ScZr2InC (space group C2/m) / ML-r2SCAN / K/μ: 1.43
Zr6Ni2S (space group C2/m) / ML-r2SCAN / interband contribution to ε2 at 0.5 eV: 79
SnMnAl2 (space group No. 139) / ML-r2SCAN / R(633 nm): 63.3 %
Ti4AgSn (space group No. 12) / ML-r2SCAN / second-order elastic constant C33: 190 GPa